GeMg4Se3 (I4/mmm, no. 139) | ML-r²SCAN+rVV10 | mean imaginary dielectric constant ε₂ due to interband transitions at wavelengths of 800 to 2500 nm: 5
Ca2PdGe (P21/m) | ML-r2SCAN | mean imaginary dielectric constant ε₂ due to interband transitions at wavelengths of 800 to 2500 nm: 20
Sr25Zn7Pd8 (P21) | ML-r2SCAN | mean imaginary dielectric constant ε₂ due to interband transitions at wavelengths of 800 to 2500 nm: 35
As3OPPd6Sr2 (F-43m, no. 216) | ML-r2SCAN | mean imaginary dielectric constant ε₂ due to interband transitions at wavelengths of 800 to 2500 nm: 23
Ag4RhZn5 (P4/mmm, no. 123) | ML-r2SCAN | mean imaginary dielectric constant ε₂ due to interband transitions at wavelengths of 800 to 2500 nm: 35
Al2C9Ca6Nb3Ni2 (C2/m, no. 12) | ML-r2SCAN | mean imaginary dielectric constant ε₂ due to interband transitions at wavelengths of 800 to 2500 nm: 15
Sc2Ti2Au (C2/m) | ML-r2SCAN | mean imaginary dielectric constant ε₂ due to interband transitions at wavelengths of 800 to 2500 nm: 42
Al7Nb2Zn (Amm2, no. 38) | ML-r2SCAN | mean imaginary dielectric constant ε₂ due to interband transitions at wavelengths of 800 to 2500 nm: 24
Ni12Pd10Ti3Zn5 (Amm2, no. 38) | ML-r2SCAN | mean imaginary dielectric constant ε₂ due to interband transitions at wavelengths of 800 to 2500 nm: 54
IrLiSc2 (Fm-3m, no. 225) | ML-r2SCAN | mean imaginary dielectric constant ε₂ due to interband transitions at wavelengths of 800 to 2500 nm: 25
GaGePd (F-43m, no. 216) | ML-r2SCAN | mean imaginary dielectric constant ε₂ due to interband transitions at wavelengths of 800 to 2500 nm: 22
AgPb2Te6 (C2/m) | ML-r²SCAN+rVV10 | mean imaginary dielectric constant ε₂ due to interband transitions at wavelengths of 800 to 2500 nm: 24
GeIr2Li (Fm-3m, no. 225) | ML-r2SCAN | mean imaginary dielectric constant ε₂ due to interband transitions at wavelengths of 800 to 2500 nm: 8
Ta8P5Se3 (R-3m) | ML-r2SCAN | mean imaginary dielectric constant ε₂ due to interband transitions at wavelengths of 800 to 2500 nm: 38
Ag2Ba4Mg (P4_222, no. 93) | ML-r2SCAN | mean imaginary dielectric constant ε₂ due to interband transitions at wavelengths of 800 to 2500 nm: 32
Mn3Rh (C2/m, no. 12) | ML-r2SCAN | mean imaginary dielectric constant ε₂ due to interband transitions at wavelengths of 800 to 2500 nm: 34
AlLa12Zn6 (Im-3, no. 204) | ML-r2SCAN | mean imaginary dielectric constant ε₂ due to interband transitions at wavelengths of 800 to 2500 nm: 52
CoPtSr (Imma, no. 74) | ML-r2SCAN | mean imaginary dielectric constant ε₂ due to interband transitions at wavelengths of 800 to 2500 nm: 35
LaS2Sb9ScTe6 (Imma, no. 74) | ML-r2SCAN | mean imaginary dielectric constant ε₂ due to interband transitions at wavelengths of 800 to 2500 nm: 29
Pb6Se19Sr7 (Cmmm, no. 65) | ML-r²SCAN+rVV10 | mean imaginary dielectric constant ε₂ due to interband transitions at wavelengths of 800 to 2500 nm: 6
Mg2Sb6Se6Sr5Y5 (Pm, no. 6) | ML-r²SCAN+rVV10 | mean imaginary dielectric constant ε₂ due to interband transitions at wavelengths of 800 to 2500 nm: 2
La2In2Pt2O (I4/mmm) | ML-r2SCAN | mean imaginary dielectric constant ε₂ due to interband transitions at wavelengths of 800 to 2500 nm: 25
AuIr4Ta5 (P4/mmm, no. 123) | ML-r2SCAN | mean imaginary dielectric constant ε₂ due to interband transitions at wavelengths of 800 to 2500 nm: 26
LaSSb (F-43m, no. 216) | ML-r²SCAN+rVV10 | mean imaginary dielectric constant ε₂ due to interband transitions at wavelengths of 800 to 2500 nm: 15
VMoTc2 (Fm-3m) | ML-r2SCAN | mean imaginary dielectric constant ε₂ due to interband transitions at wavelengths of 800 to 2500 nm: 46
CPt3 (P6_322, no. 182) | ML-r2SCAN | mean imaginary dielectric constant ε₂ due to interband transitions at wavelengths of 800 to 2500 nm: 41
W2Rh9Ga (P4/mmm) | ML-r2SCAN | mean imaginary dielectric constant ε₂ due to interband transitions at wavelengths of 800 to 2500 nm: 52
Ca3Co6Gd2HfY2 (Cmme, no. 67) | ML-r2SCAN | mean imaginary dielectric constant ε₂ due to interband transitions at wavelengths of 800 to 2500 nm: 29
Ba2Cu2Sr (P4/mbm, no. 127) | ML-r2SCAN | mean imaginary dielectric constant ε₂ due to interband transitions at wavelengths of 800 to 2500 nm: 35
P4RuW (P4/mmm, no. 123) | ML-r2SCAN | mean imaginary dielectric constant ε₂ due to interband transitions at wavelengths of 800 to 2500 nm: 9
CoFe4La (P4/mmm, no. 123) | ML-r2SCAN | mean imaginary dielectric constant ε₂ due to interband transitions at wavelengths of 800 to 2500 nm: 39
Ag6SeTe2 (C2/m, no. 12) | ML-r2SCAN | mean imaginary dielectric constant ε₂ due to interband transitions at wavelengths of 800 to 2500 nm: 5